ML-r2SCAN meta-GGA gives Cs10La3YBi12Se29 (space group P-1) (at 300 K) an isotopically pure lattice thermal conductivity of 0.5 W/(m K). ML-r²SCAN+rVV10 gives Hg3BeTe4 (space group P-43m) a mean lattice thermal conductivity with one isotope of each element at 300 K by the Boltzmann equation in r2SCAN of 0.7 W/(m K).